Estimates, from a fitted model

Columns: ML-estimated Young's modulus [GPa]; ML-estimated thermal conductivity [W/(m K)]; ML-estimated characteristic Debye temperature [K]
Fe2PtC4 = 230 14.2 442
SrAl4Se7 = 50 0.86 244
Ba0.13Nb0.87C = 380 20.6 624
BiB2 = 110 32.5 277
CoOsSi = 300 8.0 394
Ca4C5 (No. 55) = 76 8.6 435
K8SiO6 = 40 1.34 307
As6H11SeSi = 18 1.89 202